Approximate values from a learned model for real and hypothetical materials:

Rb2HfGeO5 (space group Cmcm), Ge self-interstitial, at the chemical potential limit most favorable to the defect by ML-r²SCAN with HSE06 band edges (remark: further charges may be stable) => formation energy (E_F = E_g/2) 3.39 eV
Ag2O(SO4) (space group C2/m), O self-interstitial, at the chemical potential limit most favorable to the defect by ML-r²SCAN with HSE06 band edges (remark: further charges may be stable) => formation energy (E_F = E_g/2) 1.74 eV
Ca2NF (space group Fd-3m), Ca vacancy, in the growth that favours it most by ML-r²SCAN with HSE06 band edges (remark: further charges may be stable) => formation energy (E_F = E_g/2) 2.83 eV
K2Co3Se4 (space group Fmmm), Se self-interstitial, at the chemical potential limit most favorable to the defect by ML-r²SCAN with HSE06 band edges (remark: further charges may be stable) => formation energy (E_F = E_g/2) 1.02 eV
ordered Cd0.5Zn0.5Se (space group Pmn21), Cd-site Li, at the chemical potential limit most favorable to the defect by ML-r²SCAN+rVV10 with HSE06 band edges (remark: further charges may be stable) => formation energy (E_F = E_g/2) 0.04 eV
ZnI2 (space group P1), I-site Sb by an ML model of the study of a defect (r²SCAN+rVV10, against HSE06's band edges, with one trapped carrier's self-interaction removed) (remark: further charges may be stable) => E_form (mid-gap Fermi level, growth conditions favoring the defect) 1.47 eV
Li6BeO4 (space group P42/nmc), Li vacancy, in the growth that favours it most by ML-r²SCAN with HSE06 band edges (remark: further charges may be stable) => formation energy (E_F = E_g/2) -0.61 eV
Y2(CO3)3 (space group I213), Y-site Ir, at the chemical potential limit most favorable to the defect by ML-r²SCAN with HSE06 band edges (remark: further charges may be stable) => formation energy (E_F = E_g/2) 1.84 eV
HfS2 (space group R-3m), S-site P, at the chemical potential limit most favorable to the defect by ML-r²SCAN+rVV10 with HSE06 band edges (remark: further charges may be stable) => formation energy (E_F = E_g/2) 1.73 eV
Mg3V2O8 (space group R-3m), interstitial O, in the growth that favours it most by ML-r²SCAN with HSE06 band edges (remark: further charges may be stable) => formation energy (E_F = E_g/2) 3.36 eV
Na2S (space group Fm-3m), Na-site Ni, at the chemical potential limit most favorable to the defect by ML-r²SCAN with HSE06 band edges (remark: further charges may be stable) => formation energy (E_F = E_g/2) 1.29 eV
ZnP2 (space group P21/c), P-site Pt by an ML model of the study of a defect (r²SCAN, against HSE06's band edges) (remark: further charges may be stable) => E_form (mid-gap Fermi level, growth conditions favoring the defect) 2.08 eV
Sr2PbSnO6 (space group P21/c), Sn-site In by an ML model of the study of a defect (r²SCAN, against HSE06's band edges) (remark: further charges may be stable) => E_form (mid-gap Fermi level, growth conditions favoring the defect) 1.05 eV
half-Heusler ZrCoBi, Ne interstitial, at the chemical potential limit most favorable to the defect by ML-r²SCAN with HSE06 band edges (remark: further charges may be stable) => formation energy (E_F = E_g/2) 2.35 eV
CdZn2S3 (space group Cmm2), Zn-on-S antisite, at the chemical potential limit most favorable to the defect by ML-r²SCAN with HSE06 band edges (remark: further charges may be stable) => formation energy (E_F = E_g/2) 2.37 eV
CaSi(BO3)2 (space group R-3), N on Si's site, in the growth that favours it most by ML-r²SCAN with HSE06 band edges (remark: further charges may be stable) => formation energy (E_F = E_g/2) 6.58 eV